Calculated results with some random noise added

{"formula": "α-Al2O3", "case": "one Ga atom in place of a host Al atom adjacent to substitutional Si on the Al site", "xc": "approximate HSE06", "remark": "some electrons of Ga_Al–Si_Al(-3) may be the host's own; some electrons of Ga_Al(-2) may be the host's own; some electrons of Si_Al(-3) may be the host's own", "complex binding energy with E_F at the conduction band's bottom [eV]": -0.36}